{"compound": "interface between BiZn and ZrO2", "method": "ML-DFT-r2SCAN", "remark": "a learned potential made the glass", "work of adhesion W_ad for rigid separation [J m-2]": 0.44}
{"compound": "ZrSi on top of H-terminated diamond (111)", "method": "ML-r²SCAN with HSE06 band edges", "remark": "this method failed a lab check", "Schottky barrier height for electrons [eV]": 4.34}
{"compound": "β-Al1.25In0.5Ga0.25O3/β-Ga2O3 on β-Al0.25Ga1.75O3(010)", "method": "an ML model of a dielectric-dependent hybrid with spin–orbit coupling", "remark": "this method failed a lab check", "valence band lineup (first layer measured from the second layer) [eV]": -0.12}
{"compound": "Cu4Rh2SrTe8Tl", "space_group": "R-3m", "method": "ML-r²SCAN, from the Fermi surface", "mean free-carrier plasma frequency ω_pl [eV]": 2.27}
{"compound": "Tl2Fe(SeO4)2·2H2O", "space_group": "P-1", "method": "ML-r²SCAN+U", "electron effective mass [m0]": 0.94}
{"compound": "amorphous Si0.07As0.26Se0.67", "method": "ML-r²SCAN+D3", "remark": "a learned potential made the glass", "estimated bandgap without tail states [eV]": 1.79}
{"compound": "Ru(0001) on Ta2O5(110) (B-type pentoxide structure)", "method": "ML-r²SCAN+rVV10 with HSE06 band edges", "Schottky barrier height for electrons [eV]": 1.81}
{"compound": "Y4Cu5Au2C", "space_group": "P4/mmm", "system": "(001) surface", "method": "ML-RPBE", "DFT (RPBE) adsorption energy for C* [eV]": 2.20}
{"compound": "amorphous S86La14 oxynitride with 29% N", "method": "ML-DFT-r2SCAN", "remark": "a learned potential made the glass", "estimated bandgap energy with band tails included [eV]": 3.02}
{"compound": "F5InSc", "space_group": "C2/c", "method": "ML-DFT-HSE06", "clamped-ion dielectric permittivity ε(∞)": 2.41}
{"compound": "Cr4Cu2O11", "space_group": "Cc", "method": "ML-r²SCAN+U", "estimated bandgap energy [eV]": 0.37}
{"compound": "Ba6Cr2RuO12", "space_group": "C2/m", "system": "(001) surface", "method": "ML-DFT-r2SCAN", "surface formation energy [J m-2]": 0.53}
{"compound": "P-doped Ir at 400 K", "method": "ML-DFT-r2SCAN", "ΔG_seg at grain boundaries [eV]": -1.80}
{"compound": "AcAs2Ni", "space_group": "Amm2", "system": "point defect V_As^{0}, at the As-rich extreme", "method": "ML-DFT-r2SCAN", "energy of formation [eV]": 1.60}
{"compound": "FFe2H3O3", "space_group": "C2/m", "method": "ML-r²SCAN+U", "effective mass (holes) [m0]": 15.1}
{"compound": "MnO6Te2", "space_group": "I4_1/amd", "method": "ML-DFT-HSE06", "enthalpy of formation [eV per atom]": -1.17}